Estimates, from a fitted model

For each compound: ML-estimated coefficient of linear thermal expansion [10⁻⁶ K⁻¹]; ML-estimated enthalpy of formation [eV/at.]
Ge2CSe: 12.2 0.11
BFeHfIn: 10.4 -0.44
V0.35Mo0.65: 6.5 -0.08
Mo5Ru2: 7.3 0.03
Li0.32Nb0.68: 12.0 0.10
Mg7ZrP3N11: 6.3 -1.2
Au3Cu2Rb: 19.1 -0.14
Ca3InNTa: 13.7 -0.64